Estimates for ideal, clean interfaces

1. B2 YAg(110)/orthorhombic Sc2S3(001) stack: ML-estimated r2SCAN+rVV10 (remark: this method failed a lab check: work of separation) work per unit area to separate the interface into two free surfaces 1.89 J m⁻²
2. Fe(110) on MgAl2O4(001) (spinel structure): ML-estimated r2SCAN+rVV10 (remark: this method failed a lab check: a work of adhesion's change between two substrates) reversible work per unit area to separate the interface into two free surfaces 1.08 J m⁻²
3. cubic ZrN(100)/HfO2(010) (Pbca) stack: ML-estimated r2SCAN+rVV10 (remark: this method failed a lab check: work of separation) work per unit area to separate the interface into two free surfaces 1.95 J m⁻²
4. K(110)/B-terminated aluminium diboride-structured MgB2(10−14): ML-estimated r2SCAN+rVV10 (remark: this method has passed no lab check, and failed one on pairs that react) reversible work per unit area to separate the interface into two free surfaces 1.01 J m⁻²
5. rhombohedral RhF3(01-12)/rhombohedral MgB9N(0001) stack: ML-estimated r2SCAN+rVV10 work per unit area to separate the interface into two free surfaces 2.73 J m⁻²
6. cubic HfRu(111)/CrB-type NiB(111) stack: ML-estimated r2SCAN+rVV10 work per unit area to separate the interface into two free surfaces 4.34 J m⁻²
7. tetragonal AgGaS2(110)/monoclinic As2Te3(100) stack: ML-estimated r2SCAN+rVV10 work per unit area to separate the interface into two free surfaces 0.4 J m⁻²
8. F-43m AlAs(111)A on P-3m1 SrZn2P2(0001): ML-estimated r2SCAN+rVV10 work per unit area to separate the interface into two free surfaces 1.33 J m⁻²
9. bcc Ta(110)/rhombohedral NiTiO3(0001) stack: ML-estimated r2SCAN+rVV10 (remark: this method failed a lab check: work of separation) work per unit area to separate the interface into two free surfaces 2.53 J m⁻²
10. hexagonal C(0001)/cubic InP(110) stack: ML-estimated r2SCAN+rVV10 (remark: this method failed a lab check: work of separation) work per unit area to separate the interface into two free surfaces 0.27 J m⁻²
11. cubic LaSb(100)/tetragonal InGaAs2(100) [zincblende (110)] stack: ML-estimated r2SCAN+rVV10 (remark: this method failed a lab check: work of separation) work per unit area to separate the interface into two free surfaces 0.71 J m⁻²
12. cubic RbCl(100)/tetragonal LaOBr(001) stack: ML-estimated r2SCAN+rVV10 work per unit area to separate the interface into two free surfaces 0.15 J m⁻²
13. Hf(0001) on ZnWO4(010) (wolframite structure): ML-estimated r2SCAN+rVV10 (remark: this method failed a lab check: a work of adhesion's change between two substrates) reversible work per unit area to separate the interface into two free surfaces 2.77 J m⁻²
14. cubic SrTl(100)/orthorhombic Ru5Si3(010) stack: ML-estimated r2SCAN+rVV10 work per unit area to separate the interface into two free surfaces 2.54 J m⁻²
15. rock-salt InTe(110)/hexagonal Mo2GaC(0001) stack: ML-estimated r2SCAN+rVV10 work per unit area to separate the interface into two free surfaces 2.83 J m⁻²
16. trigonal ZrTe2(0001)/cubic KMnF3(111) stack: ML-estimated r2SCAN+rVV10 (remark: this method failed a lab check: work of separation) work per unit area to separate the interface into two free surfaces 0.26 J m⁻²